Ga₂HfO₅ (gallium hafnium oxide) (P-62m); ML-DFT-HSE06; estimated band gap 4.1 eV
AsCa₂GaSb (P2₁/m); ML-DFT-HSE06; estimated band gap 0.0 eV
GeLi₂S₄Sn (I-42m); ML-HSE06 with spin-orbit coupling; estimated band gap 2.2 eV
Na4Th2ZrGeAs4 (Aea2); ML-DFT-HSE06; estimated band gap 0.3 eV
Ca₅In₅O₄₈Pd₂Se₁₂ (P2/m); ML-DFT-HSE06; estimated band gap 2.5 eV
Cs₂O₆SW (Pnma); ML-DFT-HSE06; estimated band gap 5.0 eV
Al₂PSb (I-42d); ML-G0W0 with spin-orbit coupling; estimated band gap 2.0 eV
TlAg₃HfS₄ (thallium silver hafnium sulfide) (C2/m); ML-DFT-HSE06; estimated band gap 2.1 eV
BaAc2MnTe5 (I4/mcm); ML-DFT-HSE06; estimated band gap 1.4 eV
KAgSnS₃ (potassium silver tin sulfide) (P2₁/m); an ML model of an optimally tuned hybrid with spin-orbit coupling; estimated band gap 1.8 eV
TiSnN2 (R-3m); ML-HSE06 with spin-orbit coupling; estimated band gap 0.0 eV
BaSrSc₂Se₅ (barium strontium scandium selenide) (R3); ML-DFT-HSE06; estimated band gap 1.9 eV
Ge₄O₁₂SrTm₂ (Cmme); ML-DFT-HSE06 (remark: 4f levels left out); estimated band gap 5.3 eV
CrO₆PtSb (P-1); ML-HSE06+D3; estimated band gap 2.7 eV
YAl₂N₃ (yttrium aluminum nitride) (Cmc2₁); ML-DD-r²SCANH with spin-orbit coupling; estimated band gap 4.2 eV
BaCaO₁₇P₄Sb₂ (Cmcm); ML-DFT-HSE06; estimated band gap 5.0 eV
FeO₂Sc₄SeSn (Pccm); ML-DFT-HSE06; estimated band gap 0.0 eV
RbAs₅ (rubidium arsenide) (Pmc2₁); ML-DFT-HSE06; estimated band gap 1.6 eV
MgAgIrO₆ (magnesium silver iridium oxide) (C2); ML-DFT-HSE06; estimated band gap 0.8 eV
La₂Sc₃Ag₅Te₁₀ (lanthanum scandium silver telluride) (P4₁22); ML-GW (G0W0 from r²SCAN); estimated band gap 1.5 eV
AgS₂₄Te₁₂Y₂₃ (Pmm2); ML-HSEsol; estimated band gap 0.6 eV
As₃Bi₂GaO₁₅ (P-1); an ML model of an optimally tuned hybrid with spin-orbit coupling; estimated band gap 3.9 eV
AsCoS₂ (Pna2₁); ML-DFT-HSE06; estimated band gap 1.4 eV
RbAcO2 (R-3m); ML-DFT-HSE06; estimated band gap 4.4 eV
Tm2CdO2Cl4 (P-3m1); ML-HSEsol (remark: 4f levels left out); estimated band gap 5.0 eV
gadolinium orthosilicate (Cmc2₁); ML-DFT-HSE06; estimated band gap 6.1 eV
KAcSe₂ (potassium actinium selenide) (R-3m); ML-DFT-HSE06; estimated band gap 3.2 eV
Rb₅CuSb₂ (rubidium copper antimonide) (R-3m); ML-DFT-HSE06; estimated band gap 1.4 eV
Dy₃F₇N₂O₁₀Si₃ (Fddd); ML-DFT-HSE06 (remark: 4f levels left out); estimated band gap 4.4 eV
MnHfO₄ (manganese hafnium oxide) (P2/c); ML-DFT-HSE06; estimated band gap 3.3 eV
Mg₃WO₆ (magnesium tungsten oxide) (Pnma); an ML model of an optimally tuned hybrid with spin-orbit coupling; estimated band gap 5.6 eV
AcF₆H₃ (R3m); ML-DFT-HSE06; estimated band gap 9.6 eV